Neural-network predictions for known or invented materials.

At the ML-r2SCAN level, Ca2CuIn (Pnma) shows a free-carrier plasma frequency of 2.55 eV. According to ML-r2SCAN, WNiPt metallic glass (atomic ratio W:Ni:Pt = 80:13:7) (remark: a learned potential made the glass) has a formation energy of 0.30 eV atom⁻¹. At the ML-r²SCAN+rVV10 level, TlDy6S4(023) surface (Cmcm, No. 63) shows a γ_surf of 1.19 J/m2. At the ML-HSE06 level, RbMnTc2O8 (P-3, No. 147) shows a predicted Eg of 0.00 eV. At the ML-r²SCAN+rVV10, quasi-harmonic to first order level, LiSc3NiAg2 (P63/mmc, No. 194) shows an αV/3 at 300 K (r2SCAN) of 14.1 ×10⁻⁶ K⁻¹. At the ML-r²SCAN+rVV10 with HSE06 band edges level, HgCdO2(11-1) with a NbIr(101) overlayer (remark: this method failed a lab check) shows an Ec − EF at the interface of -0.01 eV. According to ML-r2SCAN, Ca3BiSb2 (P63/mmc, No. 194) has a bulk elastic modulus of 38.0 GPa. At the ML-r²SCAN+rVV10 level, CsNa2VS4 (I-42m, No. 121) shows a hole mass of 2.24 m0. At the ML-r2SCAN level, TlMgB5O10 (P21/c, No. 14) shows a bulk elastic modulus of 133 GPa. According to ML-PBEsol, CsHf6Ti3N12 (P31m, No. 157) has a G of 33.1 GPa. At the ML-r2SCAN level, a-Al25.2K10.4Si5.7Ca2.2O56.5 (remark: a learned potential made the glass) shows an ε(0) of 7.19. At the ML-r2SCAN level, NF4 (P21/m, No. 11) shows a G of 3.60 GPa. According to ML-r2SCAN, CdSiO3 (Pbca, No. 61) has a high-frequency dielectric constant of 3.18. According to ML-r2SCAN, Cs2Ra2UPa3O13 (Fm-3m, No. 225) has a conduction-band effective mass of 11.9 m0. At the ML-r2SCAN level, the (102) surface of TiTc2 (I4/mmm) shows a γ_surf of 3.09 J/m2. According to ML-r2SCAN, Mn3W2Al(110) surface (P4/mmm, No. 123) has a work function Φ of 4.75 eV.